# A fitted model's guesses for real and hypothetical materials (not first-principles results)

rhombohedral CsYS₂ (space group R3̄m) by ML-r2SCAN+rVV10 and r2SCAN → strongest infrared line 193 cm-1
AlW2MoO8 (space group P3) by ML-r2SCAN+U and HSE06 → strongest infrared line 514 cm-1
monoclinic Ra₂GeO₄ (space group P2₁/c) by ML-DFT (r2SCAN) → strongest infrared line 716 cm-1
trigonal GaCrTeO₆ (space group P3̄1c) by ML-r2SCAN+U and HSE06 → strongest infrared line 498 cm-1
Fr2CsCo2F7 (space group P4/mmm) by ML-r2SCAN+U and HSE06 → strongest infrared line 273 cm-1
tetragonal Cl₅CuF₈ (space group I4̄) by ML-r2SCAN and HSE06 → strongest infrared line 522 cm-1
monoclinic cesium ozonide (space group P2₁/c) by ML-r2SCAN and HSE06 → strongest infrared line 916 cm-1
triclinic Mo₃S₅ (space group P1) by ML-r2SCAN+U and PBEsol+U → strongest infrared line 357 cm-1
Ca2TaMoO6 (space group C2/m) by ML-r2SCAN+U and HSE06 → strongest infrared line 526 cm-1
Ti3Nb2GaPO12 (space group P-3m1) by ML-r2SCAN+U and HSE06 → strongest infrared line 548 cm-1
tetragonal La₅AgS₈ (space group I4̄) by ML-DFT (r2SCAN) → strongest infrared line 171 cm-1
monoclinic NdHo₃S₆ (space group P2₁/m) by ML-DFT (r2SCAN) → strongest infrared line 190 cm-1
Ba5Bi3F (space group I4/mcm) by ML-r2SCAN+rVV10 and r2SCAN → strongest infrared line 190 cm-1
rhombohedral Mg₂GaPaO₆ (space group R3) by ML-DFT (r2SCAN) → strongest infrared line 420 cm-1
monoclinic La₂InAlO₆ (space group P2₁/c) by ML-DFT (r2SCAN) → strongest infrared line 338 cm-1
rhombohedral Zn₂HfWO₈ (space group R3) by ML-r2SCAN+U and HSE06 → strongest infrared line 506 cm-1